Surrogate-model predictions

| crystal | theory | remark | work of interfacial separation [J m⁻²] |
|---|---|---|---|
| cubic Fe (100)/tetragonal BaTe₃ (001) | ML-estimated r2SCAN+rVV10 | this method failed a lab check: work of separation | 1.88 |
| TiSi₂ (001) (Cmcm)/hexagonal Ti (10-11) | ML-estimated r2SCAN+rVV10 | - | 4.44 |
| orthorhombic ScGe (010)/hexagonal PbI₂ (0001) [4H polytype] | ML-estimated r2SCAN+rVV10 | this method failed a lab check: work of separation | 0.5 |
| chalcopyrite AgAlTe₂ (110)/rhombohedral GaF₃ (10-14) | ML-estimated r2SCAN+rVV10 | - | 0.87 |